In14Sb8Te78 glass by ML-r2SCAN+rVV10 (remark: a learned potential made the glass) -> density 5.82 g/cm^3